{"compound": "N5Nb3", "space_group": "Cmcm, no. 63", "system": "Li_i", "method": "an ML model of the study of a defect (r2SCAN, against HSE06's band edges)", "remark": "further charges may be stable", "defect's formation energy in mid-gap, under the growth that favours it [eV]": -0.38}
{"compound": "Cu3Al3Ge2", "space_group": "Pmmm", "method": "ML-DFT (r2SCAN)", "plasma frequency [eV]": 7.65}
{"compound": "C3O5(OH)2", "space_group": "C2/m, no. 12", "method": "ML-r2SCAN+rVV10", "estimated band gap [eV]": 3.80}
{"compound": "amorphous Al61Mo39 oxide", "method": "ML-r2SCAN+rVV10", "remark": "a learned potential made the glass", "formation energy [eV/atom]": -2.77}
{"compound": "CoDy2Ge2O14Te2", "space_group": "P-1, no. 2", "method": "ML-r2SCAN+U", "remark": "without LO-TO splitting", "top optical phonon [cm-1]": 855}
{"compound": "Al4Au3Ba2Mg", "space_group": "P-4m2, no. 115", "method": "ML-DFT (r2SCAN)", "energy of formation [eV/atom]": -0.53}
{"compound": "Os(0001) on IrO2(101) (rutile structure)", "method": "ML-r2SCAN+rVV10", "remark": "this method failed a lab check", "work of separation [J/m²]": 3.30}
{"compound": "NiPtZr4", "space_group": "I422, no. 97", "method": "ML-DFT (r2SCAN)", "energy of formation [eV/atom]": -0.55}
{"compound": "CrF6Li", "space_group": "Pna2_1, no. 33", "method": "ML-r2SCAN+U", "remark": "without LO-TO splitting", "top optical phonon [cm-1]": 752}
{"compound": "Cu2Mn2Si3", "space_group": "Pm, no. 6", "method": "ML-DFT (r2SCAN)", "energy of formation [eV/atom]": -0.11}
{"compound": "CaPbSe2", "space_group": "Imma", "system": "neutral Se vacancy, Se-rich", "method": "ML-DFT (r2SCAN)", "defect formation energy [eV]": 3.41}
{"compound": "S3Sr2Zn", "space_group": "Pnma, no. 62", "system": "Li_Sr", "method": "ML-r2SCAN with HSE06 band edges", "remark": "further charges may be stable", "transition level above valence band (0/-1) [eV]": 0.55}
{"compound": "I4/mcm Mo5Si3(110) on P4/mmm NbRu(111), fit 2", "method": "ML-r2SCAN+rVV10", "remark": "this method failed a lab check", "work of separation [J/m²]": 4.96}
{"compound": "pentamolybdenum trisilicide (110) on top of cesium chloride (110)", "method": "ML-r2SCAN+rVV10", "remark": "this method failed a lab check", "work of separation [J/m²]": 0.65}
{"compound": "InGaO", "space_group": "P3m1", "method": "ML-DFT (r2SCAN)", "phonon-limited resistivity at 300 K [μΩ cm]": 24.9}
{"compound": "BaO8P2Pd", "space_group": "C2/m, no. 12", "system": "temperature: 300 K", "method": "ML-r2SCAN+U", "isotopically pure lattice thermal conductivity [W/(m K)]": 2.41}
{"compound": "Er3Nd2Te6", "space_group": "C2/m, no. 12", "system": "(100) surface plane", "method": "ML-DFT (r2SCAN)", "work function [eV]": 3.10}
{"compound": "Ba3O6Sb", "space_group": "Fm-3m, no. 225", "method": "ML-DFT (r2SCAN)", "plasma frequency [eV]": 0.91}
{"compound": "a-S0.48As0.41Ge0.06Si0.05", "method": "ML-r2SCAN+D3", "remark": "a learned potential made the glass", "formation energy [eV/atom]": -0.14}
{"compound": "fcc Ga", "system": "Co as a dilute alloying solute", "method": "ML-DFT (r2SCAN)", "heat of solution from its element [eV]": 0.17}
{"compound": "silica(001) (α-cristobalite structure)–titanium(0001) interface", "method": "ML-r2SCAN+rVV10 with HSE06 band edges", "electron barrier [eV]": 2.71}
{"compound": "Al12Cd4Mg13", "space_group": "I-43m, no. 217", "method": "ML-DFT (r2SCAN)", "energy of formation [eV/atom]": 0.01}
{"compound": "Al12CdO24Sn5", "space_group": "Pm, no. 6", "system": "neutral v_O, at the O-rich extreme", "method": "ML-r2SCAN+rVV10", "defect formation energy [eV]": 5.17}
{"compound": "CuF2", "space_group": "P4_2/mnm, no. 136", "method": "ML-DFT (r2SCAN)", "electronic permittivity": 2.98}
{"compound": "N2O7Zr", "space_group": "R-3, no. 148", "method": "ML-DFT (r2SCAN)", "electronic permittivity": 2.76}
{"compound": "amorphous Sr24Al7Se69", "method": "ML-r2SCAN+rVV10", "remark": "a learned potential made the glass", "density [g/cm³]": 4.47}
{"compound": "Co2GeMn2NiSb", "space_group": "Pmn2_1, no. 31", "system": "(010) surface plane", "method": "ML-DFT (r2SCAN)", "work function [eV]": 4.30}
{"compound": "GdO2", "space_group": "I4/mmm, no. 139", "system": "(110) surface plane, from the bulk band edges", "method": "ML-hybrid DFT (HSE06)", "ionization energy [eV]": 5.41}
{"compound": "amorphous SiO2/HfO2 gate stack with 50% B–50% Mo oxide dipole layer", "method": "ML-DFT (r2SCAN)", "remark": "a learned potential made the glass; this method failed a lab check; the HfO2 is largely crystalline", "threshold shift [V]": -0.224}
{"compound": "Nb8O24SnSr3", "space_group": "C2, no. 5", "method": "ML-DFT (r2SCAN)", "static permittivity": 54.1}
{"compound": "amorphous Al57Co39Zr4 oxide", "method": "ML-r2SCAN+rVV10", "remark": "a learned potential made the glass", "formation energy [eV/atom]": -2.74}
{"compound": "C19H16ClNO2", "space_group": "P-1", "method": "ML-r2SCAN+rVV10", "hole mass [m_e]": 10.4}